formula; space group; case; method; remark; result
Sr2Nb5O9 (001) contact to In2O3 (110); -; -; ML-r2SCAN+rVV10 with HSE06 band edges; this method failed a lab check; electron barrier -0.43 eV
CrOCl3; P41; -; ML-r2SCAN+U and HSE06; -; static dielectric constant 5.51
V2CoNb; Fm-3m; (110) surface; ML-r2SCAN meta-GGA; -; surface energy 2.52 J/m²
Y3Au; Pnma; -; ML-r2SCAN meta-GGA; -; phonon-limited resistivity at 300 K 189 μΩ cm
a-(Al2O3)0.852(ZrO2)0.148; -; -; ML-r2SCAN with HSE06's shift; "a learned potential made the glass; this method failed a lab check"; predicted Tauc gap 5.69 eV
Fm-3m Pd(110) on P21/c As2S3(010); -; -; ML-r2SCAN+rVV10 with HSE06 band edges; this method failed a lab check; electron barrier 1.44 eV
BiMnSbO6; P1; -; ML-HSE06 hybrid DFT; -; predicted band gap 2.11 eV
Sc (0001)/NaF (110) (rock salt structure) stack; -; -; ML-r2SCAN+rVV10 with HSE06 band edges; -; electron barrier 1.33 eV
Zr (0001)/MgTiO3 (10−14) (ilmenite structure) stack; -; -; ML-r2SCAN+rVV10 with HSE06 band edges; -; electron barrier 0.73 eV
SnC5ONH4SCl; P-1; -; ML-r2SCAN+rVV10; -; hole mass 3.19 m_e
YIr2/c-BN (001); -; -; ML-r2SCAN with HSE06 band edges; this method failed a lab check; electron barrier 3.87 eV
amorphous Fe65Mo17Si18 alloy; -; -; ML-r2SCAN meta-GGA; a learned potential made the glass; formation energy 0.03 eV/atom
crystalline Hf3AlC4/a-HfO2 gate stack; -; -; ML-r2SCAN meta-GGA; "a learned potential made the glass; this method failed a lab check"; effective work function 3.64 eV
Ca2PCl; R-3m; -; ML-r2SCAN and r2SCAN+rVV10; -; electronic permittivity 4.93
Hf6Ti2InS12; P-4; -; ML-r2SCAN meta-GGA; -; shear modulus 35.7 GPa
MgPt2Al2; P-3m1; -; ML-HSE06 hybrid DFT; -; predicted band gap 0.00 eV
CsK2Ag2Cl7; I4/mmm; -; ML-r2SCAN+rVV10; -; plasma frequency 2.51 eV
monolayer HfSe2 on HfTe2; -; -; ML-r2SCAN+rVV10; -; unrelaxed work of separation 0.23 J/m²
1L-h-BN on a ZrC (100) electrode; -; -; ML-r2SCAN+rVV10 with HSE06 band edges; this method failed a lab check; electron barrier 2.40 eV
amorphous Ti47Si38Y15 oxide; -; -; ML-r2SCAN meta-GGA; a learned potential made the glass; predicted gap with tail states 3.13 eV
PbTi0.5Sn0.5O3/CaSn0.25Hf0.75O3 grown on Sr0.5Pb0.5TiO3(001); -; -; an ML model of a dielectric-dependent hybrid+SOC; this method failed a lab check; hole barrier from the first layer into the second 1.27 eV
GaAs0.75Sb0.25/Cd0.125Mg0.875S0.3125Se0.6875 on GaAs(001); -; -; ML-HSE06+SOC; this method failed a lab check; hole barrier from the first layer into the second 2.11 eV
calcium indate; Imma; -; ML-r2SCAN+rVV10; without LO-TO splitting; highest zone-center phonon 630 cm⁻¹
changchengite (BiIrS); -; substitutional nitrogen on the sulfur site; ML-r2SCAN with HSE06 band edges; further charges may be stable; transition level above valence band (0/-1) 0.61 eV
ZrMo3F2C2; P6_3/mmc; (10-12) facet; ML-BEEF-vdW, on RPBE's structures; -; adsorption energy of S by BEEF-vdW -2.25 eV
ZnAlSbS; R3m; neutral vacancy on the aluminum sublattice, Al-rich limit; ML-r2SCAN meta-GGA; -; formation energy 2.35 eV
GaAs/GaP0.4375As0.5625 grown on Ge(110); -; -; ML-HSE06+SOC; this method failed a lab check; hole barrier from the first layer into the second 0.14 eV
MgSi3O7; R-3c; -; ML-HSE06, on the structure from r2SCAN; -; electronic permittivity in HSE06 2.43
amorphous 22K2O·43.9TiO2·34.1HfO2; -; -; ML-r2SCAN+rVV10; a learned potential made the glass; formation energy -3.21 eV/atom
Au (111)/MgF2 (100) (rutile structure) stack; -; -; ML-r2SCAN+rVV10 with HSE06 band edges; -; electron barrier 3.25 eV
Sc2Pt/3C-SiC (110); -; -; ML-r2SCAN meta-GGA; -; interface energy 1.37 J/m²
aluminum orthoborate; Cc; (001) facet; an ML model of the study of adsorption in HSE06 (starting from r2SCAN's structures); -; adsorption energy of CO by HSE06 -0.46 eV